Machine-learning estimates, not calculations

surrogate HSE06 gives a vacancy left by a missing N atom and the Mn_i defect side by side in wurtzite GaN (remark: shallow levels aren't counted) an energy of the +1/0 transition below the conduction band bottom of 0.72 eV.